{"compound": "amorphous Si54Ti33Zn13 oxide", "method": "ML-r²SCAN+rVV10", "remark": "a learned potential made the glass", "density [g/cc]": 2.95}
{"compound": "In0.39Sn0.29Ga0.25Hf0.07O1.68 glass", "method": "ML-r²SCAN+rVV10", "remark": "a learned potential made the glass", "density [g/cc]": 6.66}
{"compound": "Fe0.59B0.34C0.07 glass", "method": "ML-DFT-r2SCAN", "remark": "a learned potential made the glass", "density [g/cc]": 6.89}
{"compound": "amorphous Zr69La31 oxide", "method": "ML-r²SCAN+rVV10", "remark": "a learned potential made the glass", "density [g/cc]": 5.74}